1. Tc<sub>5</sub>CAs<sub>3</sub> (space group #193): ML-r2SCAN meta-GGA energy width ΔE of the hyperbolic window 0.000 eV
2. La<sub>4</sub>AsPS<sub>2</sub> (space group #10): ML-r2SCAN+rVV10 energy width ΔE of the hyperbolic window 0.000 eV